Task: estimate the ML-r²SCAN+rVV10 result for Os(0001) in contact with LiCl(001) (rock salt structure) (remark: this method failed a lab check).
Answer: ideal work of separation (W_sep) 0.46 J m-2

Q: What does ML-r²SCAN+rVV10 give for Ag(001) in contact with MoSi-terminated Mo5Si3(110) (W5Si3 structure) (remark: this method failed a lab check)?
A: The ideal work of separation (W_sep) is 2.54 J m-2.